| Formula | Symmetry | System | Method | Remark | Result |
|---|---|---|---|---|---|
| amorphous Sc50In12Se23Te15 | - | - | ML-r²SCAN with HSE06's shift | a learned potential made the glass; this method failed a lab check | predicted Tauc bandgap Eg 2.05 eV |
| tetragonal Zr2Pd3ZnSc4 | #115 | - | ML-r2SCAN | - | plasma energy ħω_p 3.10 eV |
| monoclinic Ca3Al2N4 | #15 | S_N center | ML-r²SCAN with HSE06 band edges | further charges may be stable | transition level ε(+1/0) measured from the VBM 3.58 eV |
| orthorhombic Mn2SiS4 | #62 | H_i center, under the most favorable growth conditions for the defect | ML-r²SCAN+rVV10 with HSE06 band edges | further charges may be stable | formation energy ΔEf with the Fermi level at the center of the bandgap 1.70 eV |
| monoclinic K3Rh2IrS6 | #12 | - | ML-r2SCAN | - | electron effective mass 0.70 m_0 |
| rhombohedral Y3BiS6 | #148 | - | ML-r²SCAN+rVV10 | - | electron effective mass 1.40 m_0 |
| amorphous Co83P13B4 | - | - | ML-r2SCAN | a learned potential made the glass | mass per unit volume 8.29 g/cm³ |
| Sc2Pt4Al3 | Cmce | - | ML-r2SCAN | - | formation energy per atom -1.17 eV per atom |
| Ti3Rh5 deposited on SiGe(110) | - | - | ML-r²SCAN with HSE06 band edges | this method failed a lab check | electron Schottky barrier 0.72 eV |
| monoclinic TcTi4 | #12 | - | ML-r2SCAN | - | plasma energy ħω_p 3.16 eV |
| cubic CsBr(110) deposited on cubic GaP(111)B | - | - | ML-r²SCAN+rVV10 | this method failed a lab check | ideal work of separation 0.39 J/m2 |
| TaPt3 deposited on Si(001), with segregated Zr | - | - | ML-r²SCAN with HSE06 band edges | this method failed a lab check | electron Schottky barrier 0.54 eV |
| orthorhombic Ti12VFe2Ru | #62 | - | ML-r2SCAN | - | formation energy per atom -0.11 eV per atom |
| monoclinic ordered Al0.5Ga0.5Cl3 | #5 | - | ML-r²SCAN+rVV10 | - | hole eff. mass 2.89 m_0 |
| ZnGa2O4 | Fd-3m | N on O's site | ML-r²SCAN with HSE06 band edges | further charges may be stable | transition level ε(+1/0) measured from the VBM 1.31 eV |
| trigonal NaClO4 | #164 | - | ML-r2SCAN | - | formation energy per atom -0.63 eV per atom |
| rhombohedral KMgVO4 | #148 | - | ML-r2SCAN | - | electron effective mass 14.7 m_0 |
| amorphous tantalum lanthanum magnesium oxide (Ta0.58La0.3Mg0.12O2.02) | - | - | an ML model of a learned potential | - | density (d) 6.09 g/cm³ |
| amorphous tantalum magnesium aluminum yttrium oxide (Ta0.5Mg0.2Al0.16Y0.14O1.9) | - | - | ML-r2SCAN | a learned potential made the glass | predicted electronic band gap taking tail states into account 3.89 eV |
| triclinic Tl2Cu2PuSe4 | #1 | T/K = 300 | ML-r²SCAN+rVV10 | - | lattice thermal conductivity κl in the absence of isotopic disorder 0.55 W/(m K) |
| face-centered cubic Rh(100) on top of tetragonal HgCdTe2(001) [zincblende (100)] | - | - | ML-r²SCAN+rVV10 with HSE06 band edges | this method failed a lab check | electron Schottky barrier -0.23 eV |
| triclinic V3Se5 | #2 | - | ML-r2SCAN | - | predicted energy gap 0.00 eV |
| monoclinic Tm2Pd2Sn | #15 | (110) face | ML-r2SCAN | - | surface energy 1.32 J/m2 |
| orthorhombic In3SbTe2 | #71 | (010) face | ML-r²SCAN+rVV10 | - | surface energy 0.44 J/m2 |
| rhombohedral RaCa6MnMo3F30 | #166 | - | ML-r²SCAN+U | - | hole eff. mass 24.7 m_0 |
| rhombohedral La3Zn4 | #166 | (0001) face | ML-RPBE | - | ΔE_OH* (RPBE) -1.70 eV |
| amorphous indium zinc tungsten tin oxide (In0.6Zn0.21W0.1Sn0.09O1.59) | - | - | ML-r²SCAN with HSE06's shift | a learned potential made the glass; this method failed a lab check | predicted Tauc bandgap Eg 2.73 eV |
| monoclinic Ca2Pt2Zn3 | #12 | - | ML-r²SCAN+rVV10 | - | formation energy per atom -0.70 eV per atom |
| hexagonal La(0001) deposited on cubic TiC(100), fit 2 | - | - | ML-r²SCAN+rVV10 | this method failed a lab check | ideal work of separation 2.41 J/m2 |
| orthorhombic Sr2YCoO5 | #62 | - | ML-r²SCAN+U | - | bulk modulus B 108 GPa |
| CdAlAsS | Pmn21 | - | ML-HSE06 with spin-orbit coupling where it matters, over all directions | - | electron effective mass 0.178 m_0 |
| monoclinic InSiO3 | #15 | - | ML-r²SCAN, quasi-harmonic to first order | - | r²SCAN orientation-averaged coefficient of linear thermal expansion at 300 K 6.7 ×10⁻⁶ K⁻¹ |